Neural-network predictions for known or invented materials (not first-principles results):

Task: estimate the ML-r2SCAN+rVV10 with HSE06 band edges result for an Ir(111)/corundum-structured Ga₂O₃(112̄0) stack.
Answer: Φ_Bn 1.27 eV